# Surrogate-model predictions for possibly hypothetical materials (not first-principles results)

Formula, Symmetry, Method, Static k value
orthorhombic GaSrF5, "P2_12_12_1, orthorhombic", ML-r2SCAN+U and HSE06, 8
monoclinic InScGeBO6, "C2/c, monoclinic", ML-r2SCAN, 14